{"formula": "tetragonal Mn₃CoGeW₂", "sg": "I4̄2m", "case": "neutral missing Co atom (VCo), Co-rich conditions", "xc": "ML-r²SCAN", "formation enthalpy [eV]": 1.87}
{"formula": "orthorhombic SrSb₂Te₄", "sg": "Cmcm", "case": "neutral missing Sb atom (VSb), Sb-rich conditions", "xc": "ML-r²SCAN+rVV10", "formation enthalpy [eV]": 1.02}
{"formula": "tetragonal CoNbO₄", "sg": "I4₁md", "case": "neutral missing O atom (VO), O-rich conditions", "xc": "ML-r²SCAN", "formation enthalpy [eV]": 3.01}
{"formula": "monoclinic NiCr₂O₇", "sg": "C2/c", "case": "neutral missing Ni atom (VNi), Ni-rich conditions", "xc": "ML-r²SCAN+U", "formation enthalpy [eV]": 6.02}
{"formula": "monoclinic Sr₂BiNiO₆", "sg": "P2₁/c", "case": "neutral missing Sr atom (VSr), Sr-rich conditions", "xc": "ML-r²SCAN+U", "formation enthalpy [eV]": 9.49}
{"formula": "orthorhombic Sc₃Ga₁₂SiRu₃", "sg": "Cmce", "case": "neutral missing Ru atom (VRu), Ru-rich conditions", "xc": "ML-r²SCAN", "formation enthalpy [eV]": 2.10}
{"formula": "tetragonal YTi₂Mn₄", "sg": "I4/mmm", "case": "neutral missing Mn atom (VMn), Mn-rich conditions", "xc": "ML-r²SCAN", "formation enthalpy [eV]": 1.63}
{"formula": "monoclinic HfTi₃Ge₂O₄", "sg": "P2₁/c", "case": "neutral missing O atom (VO), O-rich conditions", "xc": "ML-r²SCAN", "formation enthalpy [eV]": 5.47}
{"formula": "Na3Al2Ge2", "sg": "Immm", "case": "neutral Ge vacancy, Ge-rich", "xc": "ML-r²SCAN", "formation enthalpy [eV]": 1.83}
{"formula": "TaNiSi", "sg": "P63/mmc", "case": "neutral Ni vacancy, Ni-rich", "xc": "ML-r²SCAN", "formation enthalpy [eV]": 1.44}
{"formula": "orthorhombic CaNiPu₂N₄", "sg": "Cmcm", "case": "neutral missing N atom (VN), N-rich conditions", "xc": "ML-r²SCAN", "formation enthalpy [eV]": 1.41}
{"formula": "NbPtSn", "sg": "F-43m", "case": "neutral Pt vacancy, Pt-rich", "xc": "ML-r²SCAN", "formation enthalpy [eV]": 2.19}
{"formula": "monoclinic Cs₄Ca₃Pd₂I₁₃", "sg": "P2₁", "case": "neutral missing Ca atom (VCa), Ca-rich conditions", "xc": "ML-r²SCAN+rVV10", "formation enthalpy [eV]": 5.93}
{"formula": "orthorhombic Pm₂GaTe", "sg": "Cmcm", "case": "neutral missing Ga atom (VGa), Ga-rich conditions", "xc": "ML-r²SCAN+rVV10", "formation enthalpy [eV]": 2.64}
{"formula": "monoclinic Sc₄V₂BAsP₃", "sg": "Cm", "case": "neutral missing B atom (Va_B), B-rich conditions", "xc": "ML-r²SCAN", "formation enthalpy [eV]": 1.54}
{"formula": "tetragonal CaIn₁₀Ga₃Fe₂", "sg": "P4/mmm", "case": "neutral missing In atom (VIn), In-rich conditions", "xc": "ML-r²SCAN", "formation enthalpy [eV]": 0.45}
{"formula": "HfCoNiCu", "sg": "Pmmm", "case": "neutral Ni vacancy, Ni-rich", "xc": "ML-r²SCAN", "formation enthalpy [eV]": 2.07}
{"formula": "Ag2O", "sg": "Pn-3m", "case": "neutral O vacancy, O-rich", "xc": "ML-r²SCAN", "formation enthalpy [eV]": 1.51}
{"formula": "orthorhombic LuZrMnB₆", "sg": "Pmma", "case": "neutral missing Lu atom (VLu), Lu-rich conditions", "xc": "ML-r²SCAN", "formation enthalpy [eV]": 4.56}
{"formula": "monoclinic PbDy₄S₃", "sg": "Cm", "case": "neutral missing S atom (VS), S-rich conditions", "xc": "ML-r²SCAN+rVV10", "formation enthalpy [eV]": 4.90}
{"formula": "hexagonal Y₄CuAu₃Si₄", "sg": "P6₃/mmc", "case": "neutral missing Y atom (VY), Y-rich conditions", "xc": "ML-r²SCAN", "formation enthalpy [eV]": 4.03}
{"formula": "hexagonal Sc₂Co₁₂P₇", "sg": "P6̄", "case": "neutral missing Sc atom (VSc), Sc-rich conditions", "xc": "ML-r²SCAN", "formation enthalpy [eV]": 3.65}
{"formula": "hexagonal Sr₃MoC₃", "sg": "P6₃/m", "case": "neutral missing C atom (VC), C-rich conditions", "xc": "ML-r²SCAN", "formation enthalpy [eV]": 1.32}
{"formula": "Co5NiSe12", "sg": "Fd-3m", "case": "neutral Ni vacancy, Ni-rich", "xc": "ML-r²SCAN", "formation enthalpy [eV]": 1.93}
{"formula": "monoclinic YSb₃S₆", "sg": "P2₁/m", "case": "neutral missing Sb atom (VSb), Sb-rich conditions", "xc": "ML-r²SCAN+rVV10", "formation enthalpy [eV]": 1.99}
{"formula": "LaPrGa6P4Pd2", "sg": "Fddd", "case": "neutral P vacancy, P-rich", "xc": "ML-r²SCAN", "formation enthalpy [eV]": 2.10}
{"formula": "cubic Pt₄Ge₈P", "sg": "Pm3̄m", "case": "neutral missing P atom (VP), P-rich conditions", "xc": "ML-r²SCAN", "formation enthalpy [eV]": 0.78}
{"formula": "hexagonal Ti₂AlSn", "sg": "P6₃/mmc", "case": "neutral missing Sn atom (VSn), Sn-rich conditions", "xc": "ML-r²SCAN", "formation enthalpy [eV]": 2.48}
{"formula": "LaScTeSeO9", "sg": "P-31c", "case": "neutral O vacancy, O-rich", "xc": "ML-HSE06", "formation enthalpy [eV]": 2.29}
{"formula": "YCu3Ru4O12", "sg": "Im-3", "case": "neutral Cu vacancy, Cu-rich", "xc": "ML-r²SCAN", "formation enthalpy [eV]": 1.15}
{"formula": "MgPtAs", "sg": "I41md", "case": "neutral As vacancy, As-rich", "xc": "ML-r²SCAN", "formation enthalpy [eV]": 1.75}
{"formula": "FeIr7", "sg": "P4/mmm", "case": "neutral Fe vacancy, Fe-rich", "xc": "ML-r²SCAN", "formation enthalpy [eV]": 2.45}